ML estimates for known or invented materials (not first-principles results):

| crystal | space group | system | theory | E_vac − EF [eV] |
|---|---|---|---|---|
| RhMo₃ | #223 | (3 1 0) slab | ML-LDA | 4.67 |
| GaY₃Se₂ | #12 | (0 0 1) slab | ML-r²SCAN | 3.55 |